Estimated by a model fitted to DFT

Compound & Symmetry & Case & Functional & Result \\
\hline
InGaZnO4 & P2/m & K on In's site next to Sn on Ga's site, an ordered alloy & estimated HSE06 & charge-neutral pair binding energy 2.48 eV \\
wurtzite AlN & - & nearest-neighbor pair of substitutional tungsten on the aluminum sublattice and a Ga_Al substitution & ML-estimated HSE06 & neutral binding energy -0.02 eV \\
BN & F-43m & Si at a B site next to a Fe atom at an interstitial site & ML-estimated HSE06 & binding energy of the +3 complex -1.52 eV \\
HfZrO4 & Pc & Be on Zr's site next to Ti on Zr's site, an ordered alloy & estimated HSE06 & binding energy for Be_Zr(-1) + Ti_Zr(0) → Be_Zr–Ti_Zr(-1) 0.27 eV \\
4H-SiC & P63mc & Cl-on-C substitution paired with Sb occupying one C site at nearest-neighbour distance & ML-estimated HSE06 & energy released by the reaction Cl_C(+2) + Sb_C(+1) → Cl_C–Sb_C(+3) -0.68 eV \\
rhombohedral LaAlO3 & R-3c & substitutional As on the O sublattice next to Ca replacing an Al atom & surrogate HSE06 & complex binding energy, As_O(+1) + Ca_Al(-1) → As_O–Ca_Al(0) 0.6 eV \\
quartz-type GeO2 & - & substitutional Ca on the Ge sublattice next to a Ga atom occupying a Ge site & ML-HSE06 & binding energy (positive if they attract) (Ca_Ge(+1) + Ga_Ge(0) → Ca_Ge–Ga_Ge(+1)) 1.78 eV \\
α-quartz SiO2 & - & O at an interstitial site next to Mg substituting for Si & ML-HSE06 & binding energy for all-neutral constituents 2.5 eV \\
c-In2O3 & - & Cd on In's site next to Na on In's site & surrogate HSE06 & fixed-charge binding energy (q = -3) -0.78 eV \\
corundum (Al2O3) & - & first-neighbour pair formed by C at a site normally held by O and Fe at a site normally held by Al & ML-HSE06 & neutral binding energy 1.19 eV \\
CuAu-type InGaAs2 & - & La on Ga's site next to Sb on Ga's site, an ordered alloy & ML-predicted HSE06 & binding energy with pair and constituents neutral -0.03 eV \\
bixbyite Sc2O3 & - & nearest-neighbour configuration of a single S atom replacing O and the Ga-on-O substitution & ML-HSE06 & binding energy with the Fermi level at mid-gap 1.29 eV \\
hafnon, HfSiO4 & - & nearest-neighbor pair of an O vacancy and a vacancy on the O site & ML-predicted HSE06 & association energy for v_O(-1) + v_O(0) → v_O–v_O(-1) 0.69 eV \\
wurtzite ZnO & - & nearest-neighbor pair of a N_i interstitial and Mg on the Zn site & ML-estimated HSE06 & charge-conserving binding energy for Mg_Zn(0) + N_i(+2) → Mg_Zn–N_i(+2) 0.15 eV \\
monoclinic HfO2 & - & B_Hf-Mg_Hf complex & surrogate HSE06 & fixed-charge binding energy (q = 0) 1.37 eV \\
Si & - & H in an interstitial position neighboring vanadium in an interstitial position & ML-predicted hybrid DFT (HSE06) & pair binding energy (energy cost of separating the pair) for neutral defects 2.19 eV \\
A-type La2O3 & - & Ga replacing a La atom beside C substituting for La & ML-predicted HSE06 & binding energy (positive if they attract) (Fermi level at mid-gap) 0.64 eV \\
monoclinic ZrO2 & - & C interstitial beside a Be atom at an interstitial site & estimated HSE06 & energy lowering upon pairing, Be_i(+2) + C_i(+4) → Be_i–C_i(+6) -0.9 eV \\
2H-MoS2 & - & single Cl interstitial immediately neighbouring a single Nb atom replacing Mo & estimated HSE06 & binding energy (Fermi level at the valence band's top) 0.78 eV \\
zinc-blende CdTe & F-43m & first-neighbour pair formed by the Ge_Cd substitutional defect and one Zn atom in place of a host Cd atom & ML-predicted HSE06 & reaction energy gain for Ge_Cd(0) + Zn_Cd(0) → Ge_Cd–Zn_Cd(0) 0.11 eV \\
rutile SnO2 & - & interstitial Cu next to interstitial F & estimated HSE06 & charge-neutral pair binding energy 2.66 eV \\
wurtzite GaN & P63mc & complex of sulfur replacing a nitrogen atom and the gallium vacancy & estimated HSE06 & binding energy (positive if they attract) (Fermi level at the conduction band's bottom) 2.9 eV \\
rutile TiO2 & P42/mnm & 1NN complex of the O monovacancy with a single Ba atom replacing Ti & surrogate HSE06 & stabilization energy of the pair in Ba_Ti(-2) + v_O(+2) → Ba_Ti–v_O(0) 0.95 eV \\
bixbyite Y2O3 & - & In_Y-Ni_i pair & surrogate HSE06 & binding energy (positive if they attract) (In_Y(0) + Ni_i(+1) → In_Y–Ni_i(+1)) 0.33 eV \\